A fitted model's guesses

Calculations on Al(111) on Ta-ended Ta2AlC(0001) (211 MAX structure) with ML-r2SCAN+rVV10 (remark: this method failed a lab check) yield a work of separation (WoS) of 4.09 J/m^2. Calculations on amorphous As25Bi15S60 with an ML model of a learned potential yield a volumetric mass density of 3.53 g/cc. Calculations on CaMg6Cd12Sb18 (space group P1) with ML-r2SCAN+rVV10 yield a bulk modulus K of 44.0 GPa. Calculations on TmAgSn (space group P6_3mc, #186) with ML-DFT-r2SCAN yield a ρ(300 K) of 27.2 uOhm cm. Calculations on Li2PtS2 (space group Cmc2_1, #36) with ML-DFT-r2SCAN yield an electronic part of the relative permittivity (ε_el) of 6.63. Calculations on the MgS/SiGe (Ge fraction 0.5625) heterojunction (substrate: Ge(001)) with ML-HSE06 with spin–orbit coupling (remark: this method failed a lab check) yield a valence-band offset (MgS minus Si0.4375Ge0.5625) of -2.33 eV. With ML-DFT-r2SCAN, we obtain for ordered Mg0.5Zn0.5Cl2 (space group P2_1/c, #14) a hole effective mass m_h* of 3.8 m₀. Calculations on a stack with a mixed oxide of lead (75%) and germanium (25%) between amorphous SiO2 and amorphous HfO2 with ML-DFT-r2SCAN (remark: a learned potential made the glass; this method failed a lab check; the HfO2 is largely crystalline) yield a ΔV_T of -0.790 V. Calculations on the (211) surface of BiVO4 (space group I41/a) with ML-DFT-r2SCAN yield an E_vac − E_VBM of 7.15 eV. With ML-r2SCAN+D3, we obtain for Ga0.85As0.15 glass (remark: a learned potential made the glass) a formation energy of -0.51 eV per atom. Calculations on amorphous Al0.44Hf0.36Nb0.2O1.88 with ML-r2SCAN+rVV10 (remark: a learned potential made the glass) yield a formation energy of -3.32 eV per atom. With ML-r2SCAN with hybrid band edges, we obtain for amorphous Ge0.7Hf0.3O1.71N0.19 deposited on 1L-WS2 (remark: a learned potential made the glass; this method failed a lab check) a ΔE_c (Ge0.7Hf0.3O1.71N0.19 minus WS2) of 0.67 eV.